Learned estimates of DFT results for possibly hypothetical materials.

With ML-r2SCAN meta-GGA, we obtain for Sr3La2Cu3O11 in R-3m a normalized volume derivative of the magnetic moment, (V/M)(dM/dV) of 0.80.
Calculations on Fr4MnCrS2Cl6O8 in #4 with ML-r²SCAN+U yield a normalized volume derivative of the magnetic moment, (V/M)(dM/dV) of -0.01.
With ML-r²SCAN+U, we obtain for CoBiO3 in R-3 a normalized volume derivative of the magnetic moment, (V/M)(dM/dV) of 0.08.
With ML-r2SCAN meta-GGA, we obtain for Nb4Ru5Mg in #123 a normalized volume derivative of the magnetic moment, (V/M)(dM/dV) of 5.68.
Calculations on La3FeSb2O6 in #12 with ML-r²SCAN+U yield a normalized volume derivative of the magnetic moment, (V/M)(dM/dV) of 0.12.
With ML-r2SCAN meta-GGA, we obtain for Co3GeP in #63 a normalized volume derivative of the magnetic moment, (V/M)(dM/dV) of 3.54.
With ML-r2SCAN meta-GGA, we obtain for NiAg3Fe4 in #139 a normalized volume derivative of the magnetic moment, (V/M)(dM/dV) of 0.38.
Calculations on MoCr5Rh6 in #10 with ML-r2SCAN meta-GGA yield a normalized volume derivative of the magnetic moment, (V/M)(dM/dV) of 1.33.
Calculations on Sr3Cr2WO9 in #164 with ML-r²SCAN+U yield a normalized volume derivative of the magnetic moment, (V/M)(dM/dV) of 0.26.
With ML-r²SCAN+U, we obtain for TlNiF3 in #167 a normalized volume derivative of the magnetic moment, (V/M)(dM/dV) of 0.07.
With ML-r2SCAN meta-GGA, we obtain for InCo2Se2 in #139 a normalized volume derivative of the magnetic moment, (V/M)(dM/dV) of 0.56.
With ML-r²SCAN+rVV10, we obtain for La3NiAlSe7 in P63 a normalized volume derivative of the magnetic moment, (V/M)(dM/dV) of 0.13.
Calculations on Mg3NiTiO6 in #167 with ML-r²SCAN+U yield a normalized volume derivative of the magnetic moment, (V/M)(dM/dV) of 0.02.
Calculations on CaNi3Pt4Br12O3 in #12 with ML-r²SCAN+U yield a normalized volume derivative of the magnetic moment, (V/M)(dM/dV) of 0.07.
With ML-r2SCAN meta-GGA, we obtain for GaNiRhPd in #47 a normalized volume derivative of the magnetic moment, (V/M)(dM/dV) of 1.16.
Calculations on BaRu2(P2O7)2 in #15 with ML-r²SCAN+U yield a normalized volume derivative of the magnetic moment, (V/M)(dM/dV) of 0.13.
Calculations on RbCeHgO3 in Cm with ML-r2SCAN meta-GGA yield a normalized volume derivative of the magnetic moment, (V/M)(dM/dV) of 0.14.
Calculations on Mg4CoSe5 in #8 with ML-r²SCAN+rVV10 yield a normalized volume derivative of the magnetic moment, (V/M)(dM/dV) of 0.11.
With ML-r²SCAN+U, we obtain for Ba2Gd2Fe4O11 in P2/m a normalized volume derivative of the magnetic moment, (V/M)(dM/dV) of 0.08.
Calculations on Sc2CoAu in P4/mmm with ML-r2SCAN meta-GGA yield a normalized volume derivative of the magnetic moment, (V/M)(dM/dV) of 1.15.
With ML-r²SCAN+U, we obtain for MgCrInO5 in #14 a normalized volume derivative of the magnetic moment, (V/M)(dM/dV) of 0.23.
Calculations on CoRh5 in #65 with ML-r2SCAN meta-GGA yield a normalized volume derivative of the magnetic moment, (V/M)(dM/dV) of 1.08.
Calculations on Ni2Pt3Au2 in #139 with ML-r2SCAN meta-GGA yield a normalized volume derivative of the magnetic moment, (V/M)(dM/dV) of 0.73.
Calculations on Cr2CaS4 in #8 with ML-r2SCAN meta-GGA yield a normalized volume derivative of the magnetic moment, (V/M)(dM/dV) of 0.36.